However they are worded, all statements below give machine-learned estimates of the named method's results, not calculations or measurements. Some random noise has been added.

The estimated r2SCAN functional places the relaxed separation work for RuAl(110) in contact with aluminium diboride-type ScB2(10-11) across an interface containing 2.4e14 S atoms per square centimetre (remark: not checked against measurements) at 1.7 J/m2.
For reference, the estimated r2SCAN+rVV10 work of separation after relaxation for CoAl(110) on Mo-ended Mo3Si(001) (A15 structure) with S at 0.46 monolayer coverage between them (remark: this method has passed no lab check, and failed one on pairs that react) is 2.0 J/m².
Checked the estimated HSE06 defect binding energy (pair and separate parts all uncharged, positive means bound) for interstitial vanadium immediately neighbouring a single F atom replacing O in InGaZnO4 and got -0.4 eV.
The estimated r2SCAN data give the minimum segregation energy (interface minus semiconductor interior, at the most favourable site) for Se on a host lattice site at the YB2/Si(001) interface (remark: an idealized interface) as -3.0 eV.
Note on Ge containing Hf at an interstitial site attached to the BeV cluster (remark: all defects neutral): stepwise interstitial binding energy with estimated HSE06 is 3.09 eV.
If you need the defect binding energy (pair and separate parts all uncharged, positive means bound) for Na at a site normally held by In and an extra F atom between lattice sites in adjacent positions in the InP lattice, estimated HSE06 gives about 0.7 eV.
The estimated HSE06 number for the pair stabilization energy (energy saved by combining two neutral defects into a neutral complex) of the 1NN complex of substitutional B on the Ge site with Ca occupying one Ge site in SiGe, ordered as zinc blende (the real alloy is random) is about 0.8 eV.
Our estimated HSE06 estimate of the binding energy (cost of moving the two defects far apart, all species neutral) for a single Ni interstitial as a nearest neighbour of Nb at a site normally held by Ge in SiGe, ordered as zinc blende (the real alloy is random) is 2.2 eV.
The estimated HSE06 result for the pair binding energy (neutral charge states, negative if unbound) of the Sr_Ge substitutional defect and the S interstitial side by side in SiGe, ordered as zinc blende (the real alloy is random) is 2.59 eV.
